Values estimated by a neural network for real and hypothetical materials (not first-principles results)

At the ML-r2SCAN shifted to the HSE06 gap level, Al₂FeSr₄S₆F₄ (Pnma, no. 62) shows a birefringence at long wavelengths of 0.059.
At the ML-r²SCAN level, Ta₃SrBa₃ (P6₃/mmc, no. 194) shows an elastic constant (C11) of 51 GPa.
At the ML-r²SCAN level, Ir₆Ba (Cmcm, no. 63) shows a reflectance (550 nm) of 63.7 %.
According to ML-r²SCAN, Cu₄InNpNa (Pm, no. 6) has a states at the Fermi level of 0.420 per eV per atom.
At the ML-r2SCAN+rVV10 level, RhTa₂S₆ (C2/m, no. 12) shows a width of hyperbolic range of 0.402 eV.
According to ML-r²SCAN, SnIr₃Pd₁₂ (P4/mmm, no. 123) has a states at the Fermi level of 1.15 per eV per atom.
At the ML-r2SCAN+rVV10 level, NdAgTe₂ (P2₁/m, no. 11) (T = 300 K) shows a median free path (heat carriers) of 25.4 nm.
At the ML-r²SCAN level, Sn₄Zn₃Ba₂Ge (P-4m2, no. 115) shows a states at Fermi level with spin-orbit coupling of 0.257 per eV per atom.
According to ML-r²SCAN, AgPtPdGe (F-43m, no. 216) has a cohesive energy with spin-orbit coupling of 4.18 eV/atom.
At the ML-r²SCAN level, Sn₃Sc₅Si (P6₃/mcm, no. 193) shows a unscreened plasma energy of free electrons of 2.18 eV.
At the ML-r²SCAN level, Sc2Cu8TeSe3S3 (P1) shows a cohesive energy of 4.07 eV/atom.
According to ML-r²SCAN, YGe3Pt2 (P6/mmm) has a density of 10.2 g/cm³.